Si0.59375Ge0.375Sn0.03125/AlAsP (P fraction 0.5625) interface (substrate: In0.375Al0.625As(001)) by ML-HSE06 + SOC (remark: this method failed a lab check) -> hole barrier from the first layer into the second 0.8 eV
BaSrMn2Cu2Te3As [P21/m] by ML-r²SCAN -> hole mass 0.7 m_e
W2B(101) [I4/mcm] deposited on CdS(111)B [F-43m], lattice match 2 by ML-r2SCAN+rVV10 (remark: this method failed a lab check) -> work of separation 2.8 J/m²
Fe3In2Bi4 [C2], (100) surface by an ML model of the study of adsorption in HSE06 (starting from r2SCAN's structures) -> adsorption energy of Cl by HSE06 -0.8 eV
Sc3GaTe6 [C2] by ML-r²SCAN -> electronic permittivity by r2SCAN 12
amorphous Ni66Ba19B15 oxynitride with 58% N by ML-r2SCAN+rVV10 (remark: a learned potential made the glass) -> Young's modulus 62 GPa
InPtCu2Be4 (100) surface [I4/mmm] by ML-r²SCAN -> work function 4.7 eV
Ga4SbAsP2 [I-4] by ML-r2SCAN+rVV10 -> mean electron effective mass 0.19 electron masses
BaCaAsF [P-1] by ML-r²SCAN -> estimated band gap 1.7 eV
Hf81B19 glass by ML-r²SCAN (remark: a learned potential made the glass) -> formation energy -0.1 eV/atom
ZrTiBO [I4/mmm] by ML-r²SCAN -> bulk modulus 209 GPa
Fe5V4O15 [C2/c] by ML-r2SCAN+U -> mean electron effective mass 11 electron masses
Sb(0001) [R-3m] contact on LiI(100) [Fm-3m] by ML-r2SCAN+rVV10 with HSE06 band edges (remark: this method failed a lab check) -> electron barrier 3.0 eV
interface between Nb3Sn and GaN(0001) by ML-r2SCAN with HSE06 band edges (remark: this method failed a lab check) -> electron barrier 0.7 eV
BaSrMnH6 [C2/m] by ML-r²SCAN -> bulk modulus 42 GPa
chromium(III) arsenate [Cmcm] by ML-r2SCAN+U (remark: without LO-TO splitting) -> highest zone-center phonon frequency 926 cm⁻¹
W61Co17Si11B11 glass by ML-r²SCAN (remark: a learned potential made the glass; the modulus is about 15% above a fully relaxed glass's) -> Young's modulus 234 GPa
Cs4NaHf3H2F19 [P21/m] by ML-HSE06 -> estimated band gap 9.0 eV
41SiO2-23SrO-22MgO-14TiO2 glass (mol%) by ML-r²SCAN (remark: a learned potential made the glass) -> formation energy -3.1 eV/atom
YRhPdAu [F-43m] by ML-r²SCAN -> bulk modulus 145 GPa
Si0.65W0.35O1.224N0.75 glass by ML-r²SCAN (remark: a learned potential made the glass) -> static dielectric constant 8
Hf3Al3Fe5Ge4 [Cmmm] by ML-r²SCAN -> estimated band gap 0.0 eV
Na2MgNpSe4 [P2/m], at T = 300 K by ML-r²SCAN -> isotopically pure lattice thermal conductivity 2.4 W/(m K)
SrTi0.25Ge0.75O3/Ba0.5Pb0.5SnO3 interface (substrate: Ba0.5Ca0.5HfO3(001)) by an ML model of a dielectric-dependent hybrid + SOC (remark: this method failed a lab check) -> electron barrier from the first layer into the second -0.6 eV